| Crystal | Symmetry | Case | Method | Remark | Result |
|---|---|---|---|---|---|
| NbZn3 on AlAs(001) | - | - | ML-r2SCAN | - | interface energy 1.07 J/m² |
| Sc(10-10)–single-layer HfSe2 interface | - | - | ML-r2SCAN+rVV10 | - | unrelaxed work of separation 2.23 J/m² |
| Sr2PrLuO4F2 | P21/c, no. 14 | at 300 kelvin | ML-r2SCAN | - | isotopically pure lattice thermal conductivity 1.86 W/(m K) |
| melt-quenched amorphous Ge22Sb10Se68 | - | - | ML-r2SCAN with HSE06's shift | a learned potential made the glass; this method failed a lab check | estimated Tauc gap 1.69 eV |
| Nb(110)–single-layer BiOCl interface | - | - | ML-r2SCAN+rVV10 with HSE06 band edges | this method failed a lab check | electron barrier -0.45 eV |
| amorphous Hf52Y28La20 oxynitride with 11% N | - | - | ML-r2SCAN | a learned potential made the glass | static dielectric constant 21.2 |
| NaH2I3 | P21/m, no. 11 | - | ML-r2SCAN+rVV10 | - | mean electron mass 0.66 m_e |
| (01-11)-oriented Hf2Ni3Al surface | R-3m, no. 166 | - | ML-r2SCAN | - | work function 3.93 eV |
| melt-quenched amorphous As8Ge27S33Te32 | - | - | ML-r2SCAN+rVV10 | a learned potential made the glass | formation energy -0.09 eV/atom |
| Zr2CoZn | Fm-3m, no. 225 | - | ML-r2SCAN | - | bulk modulus 121 GPa |
| BaHfS3 (barium hafnium sulfide) | Pnma, no. 62 | Ba–Hf exchange defect, charge: 0 | ML-r2SCAN | - | energy to exchange two nearby atoms 4.11 eV |
| NbH2/AlGaN2(10-10) | - | - | ML-r2SCAN | - | interface energy 1.24 J/m² |
| Cu2CoMn3O8 | P4332 | - | ML-PBEsol+U | - | static permittivity 20.7 |
| CuSiOC | Pca21, no. 29 | - | ML-r2SCAN+U and HSE06 | - | static permittivity 8.4 |
| (110)-oriented TlYHgTe3 surface | Cmcm, no. 63 | - | ML-r2SCAN | - | surface energy 0.24 J/m2 |
| CaTi0.5Hf0.5O3/KTaO3 heterostructure grown on PrScO3(001) | - | - | an ML model of a dielectric-dependent hybrid + SOC | this method failed a lab check | electron barrier from the first layer into the second -0.90 eV |